{"compound": "Bi₂Mo₄O₁₅", "space_group": "No. 141", "method": "ML-DFT (r2SCAN)", "mean longitudinal polar phonon [meV]": 44.2}